Within ML-r2SCAN with HSE06 band edges, a H-on-Ca antisite defect (HCa) in vuagnatite (CaAlSiO$_{4}$(OH)) (optimal growth conditions for forming the defect) (remark: further charges may be stable) is found to have a formation energy with Fermi level in mid gap of 1.2 eV.

A S-on-Cs antisite defect (SCs) in Cs$_{4}$As$_{2}$S$_{5}$ (Cm) was studied in ML-HSE06 (remark: further charges may be stable), where its transition level above valence band (+1/0) equals 0.9 eV.